Ti7MnO16 (P21/m); ML-r2SCAN+D4; estimated band gap: 2.0 eV